Surrogate-model predictions for real and hypothetical materials (not simulated directly):

When the CdSe0.625S0.375/Ga0.9375Al0.0625Sb interface, coherently strained to (001)-oriented GaSb is calculated with ML-HSE06 + SOC (remark: this method failed a lab check), the CBO (second layer relative to the first layer) is 0.7 eV.

When BeZn3Se4 (P-43m, No. 215) is calculated with ML-DFT-r2SCAN, the bulk elastic modulus is 68 GPa.

We ran ML-DFT-r2SCAN on the In3Ru(103) surface (I4/mmm, No. 139) and found that its surface energy γ is 0.9 J/m².

When a-As27Mg10Se63 is calculated with ML-DFT-r2SCAN (remark: a learned potential made the glass), the static dielectric constant is 11.

When a film of hexagonal WC(10-10) on cubic InSb(110) is calculated with ML-r2SCAN+rVV10 with HSE06 band edges (remark: this method failed a lab check), the Schottky barrier to the conduction band is -0.4 eV.

When a-Zr0.69W0.21Al0.1O2.16 is calculated with ML-r2SCAN+rVV10 (remark: a learned potential made the glass), the formation energy relative to the pure elements is -3.2 eV per atom.

We ran ML-r2SCAN+rVV10 on amorphous Ge31Ga34Sb9Te26 (remark: a learned potential made the glass) and found that its density is 5.5 g/cm³.

When a two-layer MgC4H2O4(H2O)2 slab is calculated with ML-r2SCAN+rVV10 (remark: this method failed a lab check), the W_sep is 0.57 J/m².

When ZrV on amorphous HfO2 is calculated with ML-DFT-r2SCAN (remark: a learned potential made the glass), the work per unit area to separate the interface without relaxation is 3.7 J/m².

We ran ML-DFT-r2SCAN on Al4As3PO16 (P-1, No. 2) and found that its bulk elastic modulus is 123 GPa.

When the WMgZn2O6(100) surface (Fm-3m, No. 225) (from the bulk band edges) is calculated with ML-DFT-r2SCAN, the VBM depth below vacuum is 6.6 eV.

We ran ML-DFT-HSE06 on Sb_Ga in ordered GaSb0.25P0.75 (P-43m, No. 215) (remark: further charges may be stable) and found that its ε(0/+) − Ev is 0.9 eV.

We ran ML-DFT-r2SCAN on Mo2VTlK4O12 (P-1, No. 2) and found that its static dielectric constant κ is 8.

When the GaP0.0625As0.9375/Al0.0625In0.9375As interface, coherently strained to (110)-oriented GaSb is calculated with ML-HSE06 + SOC (remark: this method failed a lab check), the VBO (first layer relative to the second layer) is 0.3 eV.

When the Ge0.71875Si0.28125/Ge0.5625Si0.4375 interface, coherently strained to (001)-oriented InP is calculated with ML-HSE06 + SOC (remark: this method failed a lab check), the VBO (first layer relative to the second layer) is 0.1 eV.

When Rh2BiLaO6 (I4_1/amd, No. 141) is calculated with ML-r2SCAN+U, the hole effective mass is 2.1 m₀.

When Ti5In2O12 (C2/m, No. 12) is calculated with ML-DFT-r2SCAN (remark: without LO-TO splitting), the ω_max(Γ) is 823 cm^-1.

We ran ML-DFT-r2SCAN on neutral V_Pd in Pd6Ni18TiTa3Lu4 (P6_3/mmc, No. 194) (in the palladium-rich limit) and found that its energy of formation is 1.8 eV.

We ran ML-r2SCAN with HSE06 band edges on TaSi2 on SiGe(110) (remark: this method failed a lab check) and found that its Schottky barrier to the conduction band is 0.7 eV.

We ran ML-DFT-r2SCAN on ZnIrSeO6 (P-31c) and found that its formation energy from the elements is -0.9 eV per atom.

We ran ML-DFT-r2SCAN on Nb2La3Ba3GeO11 (Pm, No. 6) and found that its bulk elastic modulus is 114 GPa.

When the β-Al0.25In0.5Ga1.25O3/β-Ga1.75Al0.25O3 interface, coherently strained to (010)-oriented β-Al0.75Ga1.25O3 is calculated with an ML model of a dielectric-dependent hybrid + SOC (remark: this method failed a lab check), the VBO (first layer relative to the second layer) is 0.2 eV.

We ran ML-DFT-r2SCAN on AlTi2Zr (R-3, No. 148) and found that its bulk elastic modulus is 105 GPa.

We ran ML-r2SCAN+rVV10 on the (01-12) surface of CsDySe2 (R-3m) (from the bulk band edges) (remark: 4f levels left out) and found that its VBM depth below vacuum is 4.6 eV.